Estimates, from a fitted model

Each compound, then its ML-estimated forbidden gap [eV]
PrAgSnS4, 1.7
K4AlCo3O8, 1.7
K2SnC3O9, 5.1
SrCuSeO, 1.0
InFe0.2Al0.8B2O6, 3.5
LiLaBaO3, 5.0
Ga0.05Al0.95CuSe2, 2.6
Sr3Nb6Si4O26, 3.7
In2SnSiS6, 2.1
AgAl0.44Ga0.56Te2, 1.7
BaCu2Se4O (P3221, trigonal), 1.3
Co0.8V2.2O4, 1.2
AgO3, 1.7
RbTaN2, 2.6
AlGaS0.8Se3.2Tl2, 1.9
KEuCl3, 3.1
Ga7P11O38, 6.9
CsSiTe3, 1.4
Al0.77In0.23N, 4.1
Cs2Hg3Te4, 1.8
Mn0.1Cr0.9Si2, 0.42
KSbTe2, 0.50
K2Zn2S3, 3.7
KSmCdSe3, 2.4